Values estimated by a neural network for materials that may not exist (not first-principles results)

Calculations on a-Al₂O₃ with a crystalline Ta₃HfN₄ overlayer with ML-r²SCAN (remark: a learned potential made the glass; this method failed a lab check) yield an effective work function of 4.7 eV.